Estimates for ideal, clean interfaces

Formula	Functional	Remark	Interfacial work of separation [J/m^2]
P2₁/m TaSe₃ (001)/C2/m CuAl (112̄) stack	ML-estimated r2SCAN+rVV10	-	1.21
Im3̄m Fe (110)/P4̄2₁m BaSe₃ (100) stack	ML-estimated r2SCAN+rVV10	this method failed a lab check: work of separation	2.34
In (101)/C49-type HfSi₂ (101) interface	ML-estimated r2SCAN+rVV10	this method has passed no lab check, and failed one on pairs that react	1.47
Pm3̄m YPd₃ (110)/Pm3̄m SrZrO₃ (100) stack	ML-estimated r2SCAN+rVV10	this method failed a lab check: work of separation	1.8
R3̄m Y₂C (101̄4)/Cmc2₁ Cs₂S₃ (110) stack	ML-estimated r2SCAN+rVV10	this method failed a lab check: work of separation	1.51
I4/mcm Cr₅B₃ (101)/Im3̄m V (110) stack	ML-estimated r2SCAN+rVV10	-	5.92
P6/mmm YB2(10-11) on P41212 Ti5Si4(001)	ML-estimated r2SCAN+rVV10	-	3.74
Pnma Cr₃C₂ (001)/P4/nmm ThOSe (001) stack	ML-estimated r2SCAN+rVV10	this method failed a lab check: work of separation	1.71